crystal & method & remark & form. energy [eV atom⁻¹] \\
\hline
amorphous Si–La–Ti–O–N (22.3 at.% Si, 13.1 at.% La, 3.1 at.% Ti, 43.7 at.% O and 17.8 at.% N) & ML-r2SCAN & a learned potential made the glass & -2.65 \\
amorphous Si$_{14.1}$Al$_{14.5}$Sr$_{10.6}$O$_{60.7}$ & ML-r2SCAN & a learned potential made the glass & -3.14 \\
amorphous Si$_{26.5}$Mg$_{5.4}$Y$_{3.9}$O$_{64.2}$ & ML-r2SCAN & a learned potential made the glass & -3.00 \\
amorphous GaAsSbSe (atomic ratio Ga:As:Sb:Se = 8:3:21:68) & ML-r²SCAN+D3 & a learned potential made the glass & -0.18 \\
amorphous GaSiSe (atomic ratio Ga:Si:Se = 35:9:56) & ML-r²SCAN+D3 & a learned potential made the glass & -0.55 \\
amorphous Sb90Al10 oxide & ML-r2SCAN & a learned potential made the glass & -1.88 \\
amorphous GeSiTeSe (atomic ratio Ge:Si:Te:Se = 7:11:69:13) & ML-r²SCAN+D3 & a learned potential made the glass & 0.01 \\
amorphous GeAsTeSe (atomic ratio Ge:As:Te:Se = 10:14:8:68) & ML-r²SCAN+D3 & a learned potential made the glass & -0.03 \\
amorphous Cr15Ge9Si7Se69 & ML-r²SCAN+D3 & a learned potential made the glass & -0.37 \\
amorphous As$_{24}$Al$_{13}$Ge$_{8}$S$_{55}$ & ML-r²SCAN+D3 & a learned potential made the glass & -0.41 \\
amorphous GeTeSeS (atomic ratio Ge:Te:Se:S = 39:28:19:14) & ML-r²SCAN+D3 & a learned potential made the glass & -0.08 \\
amorphous Mg40Sb31Al29 oxide & ML-r2SCAN & a learned potential made the glass & -2.59 \\
amorphous Si–Ti–Y–O–N (16.7 at.% Si, 12.4 at.% Ti, 6.4 at.% Y, 58.1 at.% O and 6.5 at.% N) & ML-r2SCAN & a learned potential made the glass & -2.93 \\
amorphous Si$_{18.8}$Al$_{15.1}$Sr$_{2.9}$O$_{63.2}$ & ML-r2SCAN & a learned potential made the glass & -3.04 \\
amorphous GaAsSbSe (atomic ratio Ga:As:Sb:Se = 11:12:23:54) & ML-r²SCAN+D3 & a learned potential made the glass & -0.24 \\
amorphous Y$_{17.1}$Si$_{11.9}$Sr$_{10.7}$O$_{60.2}$ & ML-r2SCAN & a learned potential made the glass & -3.43 \\